Estimated by a model fitted to DFT

estimated r²SCAN+rVV10 gives a film of hexagonal Co(101̄0) on orthorhombic PbCl₂(001) (remark: this method failed a lab check: work of separation) a work of separation of 1.11 J/m².